## Ge5Ir3Rh2 [Ibam]
ML-r2SCAN meta-GGA results
absorptive part of the interband relative permittivity at 3 eV: 14.6

## WIrAu [P4/nmm]
ML-r2SCAN meta-GGA results
absorptive part of the interband relative permittivity at 3 eV: 21.5

## Mn3NbCrMo [F-43m]
ML-r2SCAN meta-GGA results
absorptive part of the interband relative permittivity at 3 eV: 23.3

## Mn2RhTi [P4/mmm]
ML-r2SCAN meta-GGA results
absorptive part of the interband relative permittivity at 3 eV: 18.3

## BaCu8As4 [I4/m]
ML-r2SCAN meta-GGA results
absorptive part of the interband relative permittivity at 3 eV: 12.8

## Pd3GeAs [Pmmn]
ML-r2SCAN meta-GGA results
absorptive part of the interband relative permittivity at 3 eV: 10.7

## FNiZn [Imm2]
ML-r2SCAN meta-GGA results
absorptive part of the interband relative permittivity at 3 eV: 6.96

## Ni5Y3 [Cmcm]
ML-r2SCAN meta-GGA results
absorptive part of the interband relative permittivity at 3 eV: 13.6

## CaCoIrSi2 [I-4m2]
ML-r2SCAN meta-GGA results
absorptive part of the interband relative permittivity at 3 eV: 10.4

## NbMo5 [Cmmm]
ML-r2SCAN meta-GGA results
absorptive part of the interband relative permittivity at 3 eV: 24.4

## Ca2Ga2Ge2NiPd [Immm]
ML-r2SCAN meta-GGA results
absorptive part of the interband relative permittivity at 3 eV: 12.2

## Au3Ba2GePd4 [P-4m2]
ML-r2SCAN meta-GGA results
absorptive part of the interband relative permittivity at 3 eV: 9.4

## AlGa2RhSc4 [R-3m]
ML-r2SCAN meta-GGA results
absorptive part of the interband relative permittivity at 3 eV: 14.7

## AlCZr [P-62m]
ML-r2SCAN meta-GGA results
absorptive part of the interband relative permittivity at 3 eV: 14.7

## Ni2Pd6Si [P-62m]
ML-r2SCAN meta-GGA results
absorptive part of the interband relative permittivity at 3 eV: 11.1

## Pt3SiY2 [R-3m]
ML-r2SCAN meta-GGA results
absorptive part of the interband relative permittivity at 3 eV: 11.3